Surrogate-model predictions

| Crystal | Functional | Remark | Work of separation [J/m²] |
|---|---|---|---|
| R-3m Sb(0001) on Cmcm ScSi(001) | surrogate r2SCAN+rVV10 | - | 0.93 |
| Im$\bar{3}$m W(111)/Pm$\bar{3}$n V$_{3}$Si(111) interface | surrogate r2SCAN+rVV10 | - | 5.64 |
| I4$_{1}$/amd YSi$_{2}$(001)/P4$_{2}$/n Zr$_{3}$Ge(100) interface | surrogate r2SCAN+rVV10 | - | 3.18 |
| Ru(0001) on VN(001) (rock salt structure) | surrogate r2SCAN+rVV10 | this method has passed no lab check, and failed one on pairs that react | 2.86 |
| I$\bar{4}$2d CdSiAs$_{2}$(101)/Fm$\bar{3}$m CsF(110) interface | surrogate r2SCAN+rVV10 | - | 0.52 |
| P3$_{2}$21 SiO$_{2}$(01$\bar{1}$1)/C2/c LaNbO$_{4}$(110) interface | surrogate r2SCAN+rVV10 | - | 2.17 |
| R-3m PdCoO2(01-12) on Fmmm Rb2P3(111) | surrogate r2SCAN+rVV10 | this method failed a lab check: work of separation | 0.85 |
| Ir(001)/TaN-terminated TaN(0001) (ε-TaN structure) | surrogate r2SCAN+rVV10 | this method has passed no lab check, and failed one on pairs that react | 3.21 |